Surrogate-model predictions

ML-estimated HSE06 predicts that Al-site Si adjacent to the Cl interstitial (Si(Al)–Cl(i)) in zinc blende AlAs has a complex binding energy for (Si(Al)–Cl(i))[2+] formed from Si(Al)[+] + Cl(i)[+] (energy cost of separating the pair) of -0.22 eV.
ML-HSE06 predicts that Ge-site B adjacent to Si-site P (BGe–PSi) in zinc blende Si0.5Ge0.5 (modeled as an ordered alloy) has a complex binding energy for neutral pair from neutral constituents (energy cost of separating the pair) of 1.33 eV.
surrogate HSE06 gives Ga-site Li adjacent to the Mn interstitial (Li(Ga)–Mn(i)) in zinc blende GaAs (space group F-43m) (remark: shallow levels aren't counted) a transition level ε(0/-) measured from the VBM of 1.03 eV.
ML-predicted r2SCAN predicts that interstitial Mn (Mn(i)) diffusion in cubic ZnSe (space group F-43m) (zinc-blende, +1 charge state) has a migration barrier of 0.5 eV.
estimated HSE06 predicts that Br on Si's site next to interstitial C in 4H-SiC (space group P63mc) has a complex binding energy for neutral pair from neutral constituents (energy cost of separating the pair) of 3.17 eV.
estimated HSE06 predicts that S-site P adjacent to Mo-site Sn (PS–SnMo) in molybdenite (MoS2) (space group P6_3/mmc) has a complex binding energy for neutral pair from neutral constituents (energy cost of separating the pair) of 0.31 eV.
ML-estimated HSE06 predicts that Zn-vacancy-assisted migration of Zn-site Sn in hexagonal ZnO (space group P6_3mc) (wurtzite, -2 charge state) has a migration barrier of 1.34 eV.
estimated HSE06 predicts that Te-site O adjacent to the Be interstitial (O(Te)–Be(i)) in sphalerite ZnTe has a complex binding energy for (O(Te)–Be(i))[2+] formed from O(Te)[0] + Be(i)[2+] (energy cost of separating the pair) of 0.44 eV.